Estimated by a model fitted to DFT

{"compound": "zinc-blende CdTe", "system": "one Mn atom in an interstitial position next to one Ga atom in place of a host Cd atom", "method": "surrogate HSE06", "remark": "shallow levels aren't counted", "location of ε(+3/+2) above the valence band edge [eV]": 0.04}
{"compound": "zinc-blende BN", "system": "Lu on B's site next to interstitial Co", "method": "ML-HSE06", "pair binding energy (Lu_B(0) + Co_i(-1) → Lu_B–Co_i(-1)) [eV]": 1.17}
{"compound": "Hf0.5Zr0.5O2 in hafnia's polar orthorhombic form, with Hf and Zr in alternate (001) planes", "system": "P on O's site next to Ti on Hf's site", "method": "ML-predicted HSE06", "complex binding energy, P_O(-1) + Ti_Hf(0) → P_O–Ti_Hf(-1) [eV]": 0.69}
{"compound": "4H-SiC", "space_group": "P63mc", "system": "interstitial Cr as a nearest neighbour of a single C atom replacing Si", "method": "ML-estimated HSE06", "fixed-charge binding energy for C_Si(0) + Cr_i(+1) → C_Si–Cr_i(+1) [eV]": 1.6}
{"compound": "LaAlO3", "space_group": "R-3c", "system": "Sb interstitial with charge +3, rhombohedral", "method": "estimated r2SCAN", "migration energy [eV]": 1.79}
{"compound": "bulk 2H-MoS2", "system": "Zn-on-Mo substitution and Ta at a site normally held by Mo side by side", "method": "ML-HSE06", "binding energy (positive if they attract) (Ta_Mo(-1) + Zn_Mo(0) → Ta_Mo–Zn_Mo(-1)) [eV]": 0.19}
{"compound": "2H-WS2", "system": "1NN complex of one Hf atom in place of a host W atom with the In_W substitutional defect", "method": "ML-predicted HSE06", "binding energy in the neutral charge state [eV]": 0.13}
{"compound": "zinc-blende GaAs", "space_group": "F-43m", "system": "Re in place of one Ga atom paired with a missing Ga atom", "method": "ML-estimated HSE06", "stabilization energy of the pair in Re_Ga(0) + v_Ga(-3) → Re_Ga–v_Ga(-3) [eV]": 0.23}
{"compound": "wurtzite GaN", "space_group": "P63mc", "system": "Hf_Ga-O_N pair", "method": "surrogate HSE06", "energy lowering upon pairing, Hf_Ga(+1) + O_N(+1) + 2 e⁻ → Hf_Ga–O_N(0) [eV]": -0.25}
{"compound": "zinc-blende SiGe", "system": "first-neighbour pair formed by the Pt_Si substitutional defect and a single Sn atom replacing Ge, an ordered alloy", "method": "ML-estimated HSE06", "fixed-charge binding energy (q = 0) [eV]": 0.27}
{"compound": "α-quartz SiO2", "system": "Zn occupying one Si site and the Ga_Si substitutional defect on neighbouring sites", "method": "ML-HSE06", "stabilization energy of the pair in Ga_Si(0) + Zn_Si(0) → Ga_Si–Zn_Si(0) [eV]": 1.29}
{"compound": "monoclinic HfO2", "system": "Re on Hf's site next to interstitial H", "method": "ML-predicted HSE06", "energy released by the reaction Re_Hf(0) + H_i(-1) → Re_Hf–H_i(-1) [eV]": 0.42}
{"compound": "wurtzite BeO", "space_group": "P63mc", "system": "As on Be's site next to interstitial Cu", "method": "estimated HSE06", "reaction energy gain for As_Be(+2) + Cu_i(+2) → As_Be–Cu_i(+4) [eV]": -2.35}
{"compound": "GaP", "space_group": "F-43m", "system": "Zr_i, q = +2, zinc-blende", "method": "estimated r2SCAN", "long-range migration barrier [eV]": 1.66}
{"compound": "alpha-SnO", "space_group": "P4/nmm", "system": "N on O's site next to N on O's site", "method": "surrogate HSE06", "remark": "shallow levels aren't counted", "thermodynamic -1/-2 level above the valence band [eV]": 0.41}
{"compound": "α-quartz GeO2", "space_group": "P3121", "system": "Hf atom occupying a Ge site paired with a Ni interstitial", "method": "surrogate HSE06", "remark": "shallow levels aren't counted", "+1/0 ionization level above the VBM [eV]": 2.87}